# ML estimates for materials that may not exist (not simulated directly)

We ran ML-r²SCAN+rVV10 shifted to the HSE06 gap on As1 F2 H4 N1 O2 (Pnma, no. 62) and found that its Abbe number is 61.8.

We ran ML-r²SCAN+U on PbMn6O16 (P2/m) and found that its electron density of states mass is 2.9 m_e.

We ran ML-DFT (r2SCAN) on Co<sub>15</sub>Cu intermetallic (Pm-3m, no. 221) and found that its states at the Fermi level is 0.77 per eV per atom.

We ran ML-DFT (r2SCAN) on Ag1 Au3 Ba4 Cu1 P1 (P3m1, no. 156) and found that its unscreened plasma energy of free electrons is 2.06 eV.